crystal, theory, n-type barrier height [eV]
Au(001) on Ta2O5(100) (B-type pentoxide type), ML-r2SCAN+rVV10 with HSE06 band edges, 0.8
Tl(0001) on Mg-ended KMgF3(001) (cubic perovskite type), ML-r2SCAN+rVV10 with HSE06 band edges, 4.1
Al3Sc(111) on LaAlO3(11−20) (rhombohedral perovskite type), ML-r2SCAN+rVV10 with HSE06 band edges, 1.1
Co(0001) on MgO(110) (rock salt type), ML-r2SCAN+rVV10 with HSE06 band edges, 3.0